Machine-learning estimates, not calculations

Q: What does ML-r2SCAN+rVV10 give for P6_3/mmc Be(10-11) on an I4_1md TaP(103) substrate?
A: The work of separation is 2.58 J/m².

Task: estimate the ML-r2SCAN+rVV10 result for P6_3mc MoN(11-20) on a Fm-3m Au(111) substrate.
Answer: work of separation 2.4 J/m²

Q: What does ML-r2SCAN+rVV10 give for I4/mmm Pt2Si(100) on R-3m CuCrO2(1-102) (remark: this method failed a lab check: work of separation)?
A: The work of separation is 1.38 J/m².

Q: What does ML-r2SCAN+rVV10 give for C2/m Nb6C5(11-1) on an Im-3m Mo(110) substrate?
A: The work of separation is 4.12 J/m².

Q: What does ML-r2SCAN+rVV10 give for P6_3/mmc Zr3Al3C5(0001) on a R-3m LiPb(11-20) substrate?
A: The work of separation is 1.52 J/m².

Task: estimate the ML-r2SCAN+rVV10 result for P6_3/mcm Zr5Si3(0001) on a P6_3/mmc Ti3AlC2(0001) substrate.
Answer: work of separation 3.95 J/m²

Task: estimate the ML-r2SCAN+rVV10 result for P21/c NdS2(100) on F-43m ZnSe(100).
Answer: work of separation 0.92 J/m²

Q: What does ML-r2SCAN+rVV10 give for Pm-3m Ba3SnO(111) on a Fm-3m Co2FeAl(111) substrate?
A: The work of separation is 2.54 J/m².

Task: estimate the ML-r2SCAN+rVV10 result for Pbam Ti9Se2(010) on a Pnma Sr2Ge(100) substrate (remark: this method failed a lab check: work of separation).
Answer: work of separation 1.13 J/m²

Task: estimate the ML-r2SCAN+rVV10 result for Ima2 Ba2In2O5(100) on P4/nmm LaOBr(001).
Answer: work of separation 0.91 J/m²

Q: What does ML-r2SCAN+rVV10 give for P6_3mc ZnO(10-10) on a Pmc2_1 InGaN2(010) [wurtzite (10-10)] substrate?
A: The work of separation is 2.86 J/m².

Q: What does ML-r2SCAN+rVV10 give for P4/mmm FePt(100) on an I4/mcm CuAl2(101) substrate?
A: The work of separation is 3.82 J/m².

Q: What does ML-r2SCAN+rVV10 give for Pnma NiSi(001) on a Pm-3n Nb3Ge(100) substrate?
A: The work of separation is 4.19 J/m².

Task: estimate the ML-r2SCAN+rVV10 result for I4/mmm In(001) on P4/nmm SmSF(001) (remark: this method failed a lab check: work of separation).
Answer: work of separation 0.63 J/m²

Q: What does ML-r2SCAN+rVV10 give for Re(0001) bonded to ZrSiO4(100) (remark: this method failed a lab check: a work of adhesion's change between two substrates)?
A: The work of separation is 1.03 J/m².

Q: What does ML-r2SCAN+rVV10 give for P63/mmc Ta2GaC(0001) on R-3m HgIn(11-20)?
A: The work of separation is 2.75 J/m².